ML estimates for materials that may not exist (not calculations).

an ML model of a learned potential gives amorphous Sr66Sb34 oxynitride with 16% N a mass density (ρ) of 4.46 g/cm³.